Estimates for ideal, clean interfaces

R-3m Bi(01-12) on Fm-3m Li3Sb(110) / ML-r2SCAN+rVV10 (remark: this method failed a lab check: work of separation) / work of separation 0.6 J/m²
MoS₂(0001) (R3m)/BeSiN₂(100) (Pna2₁) stack / ML-r2SCAN+rVV10 / work of separation 0.4 J/m²
La₁₀Si₈O₃(10-10) (P6/mmm)/ScPt₃(111) (Pm-3m) stack / ML-r2SCAN+rVV10 / work of separation 3.1 J/m²
TeO₃(01-12) (R-3c)/BN(100) (F-43m) stack / ML-r2SCAN+rVV10 / work of separation 4.5 J/m²
P21 Te2O5(001) on P63/mmc MoS2(0001) / ML-r2SCAN+rVV10 / work of separation 0.2 J/m²
TiGa₃(001) (I4/mmm)/Cr₅B₃(001) (I4/mcm) stack / ML-r2SCAN+rVV10 / work of separation 5.6 J/m²
R-3m CuRhO2(10-14) on I41/amd HfSiO4(101) / ML-r2SCAN+rVV10 / work of separation 0.9 J/m²
Pt₂Si(112) (I4/mmm)/YbIn(100) (Pm-3m) stack / ML-r2SCAN+rVV10 / work of separation 3.1 J/m²
Au(111) (Fm-3m)/BiOI(001) (P4/nmm) stack / ML-r2SCAN+rVV10 (remark: this method failed a lab check: work of separation) / work of separation 0.4 J/m²
Pt(111) on LaPO4(001) (monazite structure) / ML-r2SCAN+rVV10 (remark: this method failed a lab check: a work of adhesion's change between two substrates) / work of separation 0.9 J/m²
Pmn21 AgCu2PS4(010) on Cmce FeSi2(110) / ML-r2SCAN+rVV10 / work of separation 1.3 J/m²
HoTe(100) (Fm-3m)/NbC(100) (Fm-3m) stack / ML-r2SCAN+rVV10 / work of separation 1.3 J/m²
Pm-3m TmAu(100) on P21/m TiS3(001) / ML-r2SCAN+rVV10 (remark: this method failed a lab check: work of separation) / work of separation 3 J/m²
CoAl(110)/M′-fergusonite-type YTaO₄(010) stack / ML-r2SCAN+rVV10 (remark: this method failed a lab check: a work of adhesion's change between two substrates) / work of separation 0.8 J/m²
NaScO₂(10-14) (R-3m)/PbBr₂(101) (Pnma) stack / ML-r2SCAN+rVV10 / work of separation 0.5 J/m²
GaAs(110) (F-43m)/XeF₄(10-2) (P2₁/c) stack / ML-r2SCAN+rVV10 / work of separation 2.3 J/m²
GaPO₄(0001) (P3₁21)/SiO₂(101) (I-42d) stack / ML-r2SCAN+rVV10 / work of separation 3 J/m²
Zr₅Si₃(10-10) (P6₃/mcm)/Pd₇Se₂(001) (P2₁/c) stack / ML-r2SCAN+rVV10 / work of separation 4 J/m²
YNi₂(110) (Fd-3m)/Ba₅Nb₄O₁₅(0001) (P-3m1) stack / ML-r2SCAN+rVV10 (remark: this method failed a lab check: work of separation) / work of separation 1.5 J/m²
I-42d CuBS2(101) on Cmc21 Si2N2O(110) / ML-r2SCAN+rVV10 / work of separation 1.1 J/m²
Pm-3m Fe4N(110) on P63/mmc Mo2GaC(0001) / ML-r2SCAN+rVV10 / work of separation 4.9 J/m²
R32 Ni3S2(10-11) on I41md NbP(001) / ML-r2SCAN+rVV10 / work of separation 3.2 J/m²
Fd-3m Si(100) on I4/mmm Tb2O2Te(102) / ML-r2SCAN+rVV10 / work of separation 1.5 J/m²
VP(10-10) (P6₃/mmc)/WB(001) (I4₁/amd) stack / ML-r2SCAN+rVV10 / work of separation 3.9 J/m²